Neural-network predictions for materials that may not exist (not first-principles results)

compound & symmetry & functional & estimated electronic band gap [eV] \\
\hline
KBeF$_{3}$ & Pm-3m & ML-DFT-HSE06 & 10.13 \\